Machine-learning estimates for possibly hypothetical materials:

With ML-r2SCAN meta-GGA, we obtain for the (100) face of Ca₅Ge₃O in I4/mcm a vacuum work function of 2.37 eV.
With ML-r2SCAN meta-GGA, we obtain for La₅B₂O₂N₄ in C2/m a modulus of rigidity of 75 GPa.
With ML-r2SCAN with hybrid band edges, we obtain for an a-Zn₀.₈Ti₀.₂O₁.₂/4H-SiC gate stack (remark: a learned potential made the glass; this method failed a lab check) an electron injection barrier of -1.15 eV.
With ML-r2SCAN meta-GGA, we obtain for Ga₂Co₃La in C2/m a plasma energy ħω_p of 2.35 eV.
With ML-r2SCAN meta-GGA, we obtain for the (100) surface of InNa(CBr3)2 in C2/c (from the bulk band edges) a VBM depth below vacuum of 6.45 eV.
Calculations on an a-Ca₀.₅P₀.₅O₁.₅B₀.₁₇/Ge gate stack with ML-r2SCAN with hybrid band edges (remark: a learned potential made the glass; this method failed a lab check) yield an electron injection barrier of 4.00 eV.
Calculations on V(Gd)⁰ in Ru₃ThGd₃ in R3m (gadolinium chemical potential at its upper limit) with ML-r2SCAN meta-GGA yield a formation energy E_f of 2.81 eV.
Calculations on the junction between InₓGa₁₋ₓAs (x = 0.3125) and In₀.₆₈₇₅Al₀.₁₂₅Ga₀.₁₈₇₅As on a (001) GaAs₀.₂₅Sb₀.₇₅ substrate with ML-HSE06 + spin-orbit coupling (remark: this method failed a lab check) yield a valence-band offset (first layer minus the second layer) of 0.20 eV.